Output of a DFT surrogate:

Task: estimate the ML-r²SCAN result for Th₂B₂C₃ (space group F-43m).
Answer: phonon-limited resistivity at 300 K 46.2 μΩ cm

Task: estimate the ML-r2SCAN+rVV10 result for Te2Si2As3P (space group C2).
Answer: shear modulus 19.4 GPa

Q: What does ML-r²SCAN give for Cr₄Rh₂Ir₃ (space group C2/m)?
A: The formation energy is -0.16 eV per atom.

Q: What does ML-r2SCAN+rVV10 give for polar orthorhombic ZrO₂(100) with a RuAl₂(001) overlayer, lattice match 2 (remark: this method failed a lab check)?
A: The work of separation is 1.64 J/m².